Machine-learning estimates for possibly hypothetical materials (not calculations).

crystal; space group; system; functional; result
Ba₂PdRh; P2₁/m; -; ML-r2SCAN; mean interband ε2 from 800 to 2500 nm 14.5
AgCuIn2Sn2S8; Imm2; at 300 K; ML-r2SCAN; median lifetime (heat carriers) 14.7 ps
LaPd₂Te₂; Pnma; -; ML-r2SCAN; bulk over shear modulus 3.62
CuO₁₆S₄Y₂; P1̄; neutral Y-site vacancy, yttrium-rich environment; ML-r2SCAN; unrelaxed formation energy 16.0 eV